Estimated by a model fitted to DFT

With ML-HSE06, we obtain for Zr on the Hf sublattice next to Nb occupying one Hf site in monoclinic HfO2 (remark: shallow levels aren't counted) a ε(+1/0) above the valence band maximum of 3.75 eV.

Calculations on a nearest-neighbor pair of an extra, interstitial Be atom and Pd at a Si site in SiGe, ordered as zinc blende (the real alloy is random) with estimated HSE06 (remark: shallow levels aren't counted) yield a +1/0 level relative to the VBM of 0.26 eV.

With ML-HSE06, we obtain for the Cl_O-Fe_i pair in beta-Ga2O3 (remark: shallow levels aren't counted) a ε(+2/+1) above the valence band maximum of 3.25 eV.

Calculations on the Ge_Mo-Se_S pair in bulk 2H-MoS2 with surrogate HSE06 yield a binding energy (positive if they attract) (Ge_Mo(-2) + Se_S(0) → Ge_Mo–Se_S(-2)) of -0.05 eV.

With ML-predicted HSE06, we obtain for the O_Si substitutional defect directly beside Ni at an interstitial site in diamond cubic Si [Fd-3m] a binding energy for E_F pinned at the valence band's top of 0.46 eV.

Calculations on one Sr atom in place of a host Si atom directly beside N at an interstitial site in hafnon, HfSiO4 with ML-HSE06 yield an equilibrium binding energy at mid-gap of 0.58 eV.

With estimated HSE06, we obtain for a C_O substitution next to Nb substituting for Si in α-quartz SiO2 (remark: shallow levels aren't counted) an energy of the +3/+2 transition above the valence band top of 1.15 eV.

With ML-HSE06, we obtain for Fe substituting for Al beside C substituting for Al in α-Al2O3 a binding energy associated with C_Al(0) + Fe_Al(-1) → C_Al–Fe_Al(-1) of 1.09 eV.

Calculations on Sb_i with charge -1 in WS2 [P63/mmc] (bulk 2H) with ML-predicted r2SCAN yield a hopping barrier for long-range diffusion of 1.07 eV.

Calculations on interstitial Cr atoms, q = +2 in monoclinic ZrO2 with ML-r2SCAN yield a migration energy of 2.65 eV.

With estimated r2SCAN, we obtain for O migration by the vacancy mechanism in W [Im-3m] (bcc, on W's site, paired with a vacancy of W) a kinetic barrier to long-range diffusion of 1.77 eV.

Calculations on the 1NN complex of Fe at an interstitial site with Na at a site normally held by Ga in ZB GaAs with ML-estimated HSE06 (remark: shallow levels aren't counted) yield a ε(0/-1) referenced to the valence band edge of 0.25 eV.